| compound | theory | remark | work of separation W_sep [J m-2] |
|---|---|---|---|
| monoclinic Ta2O5(100) with an orthorhombic YSi(010) overlayer | ML-r2SCAN+rVV10 | this method failed a lab check | 1.6 |
| orthorhombic CaSc2O4(100) with a cubic VN(100) overlayer | ML-r2SCAN+rVV10 | this method failed a lab check | 1.0 |
| tetragonal BaHfN2(001) with a cubic PbSe(110) overlayer | ML-r2SCAN+rVV10 | this method failed a lab check | 0.7 |
| delafossite PtCoO2(0001) with a hexagonal WB2(0001) overlayer | ML-r2SCAN+rVV10 | this method failed a lab check | 7.0 |